Crystal; Space group; System; Theory; Remark; (0/−1) defect level above the top of the valence band [eV]
ZnMg3O4; Cm, #8; lithium at the zinc position; ML-r2SCAN with HSE06 band edges; further charges may be stable; 1.54
BeLiN; P21/c, #14; aluminum at the lithium position; ML-DD-RSH-CAM; further charges may be stable; 4.50
Ga2ZnO4; Imma, #74; zinc self-interstitial; ML-HSE06 hybrid DFT; further charges may be stable; 3.77
TaLi2SbS6; R3, #146; antimony on the tantalum site; ML-r2SCAN with HSE06 band edges; further charges may be stable; 1.61
SrBa2TeO6; Fm-3m, #225; tellurium monovacancy; ML-r2SCAN with HSE06 band edges; further charges may be stable; 2.34
Ba4As2Te; I-42d; Te on Ba's site; ML-r2SCAN with HSE06 band edges; further charges may be stable; 1.00
Se; P3121, #152; substitutional oxygen dopant; ML-HSE06 hybrid DFT; further charges may be stable; 1.13
Ba5Si2N6; P212121, #19; cobalt at the silicon position; ML-r2SCAN with HSE06 band edges; further charges may be stable; 1.52
TmRbO2; R-3m, #166; manganese at the thulium position; ML-DD-RSH-CAM; "further charges may be stable; 4f levels left out"; 3.39
MgBa2C6O6N6; R-3, #148; potassium at the barium position; ML-r2SCAN with HSE06 band edges; further charges may be stable; 1.19
C18H14N2O4; P-1, #2; molybdenum at the carbon position; ML-r2SCAN with HSE06 band edges; further charges may be stable; 2.57
LaZnAsO; R-3m; Zn vacancy; ML-r2SCAN with HSE06 band edges; further charges may be stable; 0.00
Zn4SeS3; R3m, #160; lithium at the zinc position; ML-r2SCAN with HSE06 band edges; further charges may be stable; 0.14
SnCu2CaGeTe4; R3m, #160; copper monovacancy; ML-r2SCAN+rVV10 with HSE06 band edges; further charges may be stable; 0.00
Mg3SbN3; P63/mmc, #194; antimony on the nitrogen site; ML-HSE06 hybrid DFT; further charges may be stable; 1.82
SrSiN2; P21/c, #14; lithium at the strontium position; ML-DD-RSH-CAM; further charges may be stable; 0.66